* amorphous Sb50Zn45P5 oxide: ML-r2SCAN (remark: a learned potential made the glass) static k value 14
* amorphous ZnSnYOxNy (Zn:Sn:Y = 79:12:9, O:N = 53:47): ML-r2SCAN (remark: a learned potential made the glass) static k value 16
* amorphous Hf0.69Ge0.2Zr0.11O2: ML-r2SCAN (remark: a learned potential made the glass) static k value 17
* amorphous Zn28S42Se30: ML-r2SCAN (remark: a learned potential made the glass) static k value 10
* amorphous SiTiBOxNy (Si:Ti:B = 71:15:14, O:N = 59:41): ML-r2SCAN (remark: a learned potential made the glass) static k value 7.2
* amorphous Sn0.49Ge0.29Zn0.13In0.09O1.825: ML-r2SCAN (remark: a learned potential made the glass) static k value 13
* amorphous B83Ta17 oxide: ML-r2SCAN (remark: a learned potential made the glass) static k value 5.7
* amorphous Si0.38Zr0.36Hf0.14Y0.12O1.94: ML-r2SCAN (remark: a learned potential made the glass) static k value 13
* amorphous Zr72Si16La12 oxide: ML-r2SCAN (remark: a learned potential made the glass) static k value 20
* amorphous Si0.55Ca0.28Ge0.17O1.72: ML-r2SCAN (remark: a learned potential made the glass) static k value 6.9
* amorphous Ge74B21Te5 oxide: ML-r2SCAN (remark: a learned potential made the glass) static k value 5.6
* amorphous Ba0.71La0.15Ti0.14O1.215: ML-r2SCAN (remark: a learned potential made the glass) static k value 18